Machine-learning estimates for real and hypothetical materials.

Crystal; Space group; Case; Theory; Remark; Result
SnSeS; P21/c; Al on Sn's site; ML-HSE06; further charges may be stable; acceptor ionization energy (0/-) 0.60 eV
trigonal AlScSm; #156; -; ML-r²SCAN; -; bare plasma frequency ω_pl 2.70 eV
hexagonal B2Be3CoV3; #189; -; ML-r²SCAN; -; electron-phonon resistivity at 300 K 66 μΩ-cm
Pt3Sn(111) on Na2O(111) (antifluorite structure); -; -; ML-r²SCAN+rVV10; this method failed a lab check; work of interfacial separation per unit area 0.80 J m⁻²
orthorhombic Ba2F8Hf; #62; (001)-oriented surface, from the bulk band edges; ML-HSE06; -; E_vac − E_VBM 9.38 eV
RuAl(110)/1L-ZrS2 junction; -; -; ML-r²SCAN+rVV10 with HSE06 band edges; this method failed a lab check; n-SBH 0.57 eV
ErMg(110)/Ba2PCl(10-14) stack; -; -; ML-r²SCAN+rVV10 with HSE06 band edges; "this method failed a lab check; 4f levels left out"; n-SBH 0.05 eV
trigonal GdNi3; #156; -; ML-LDA; -; shear modulus G 56 GPa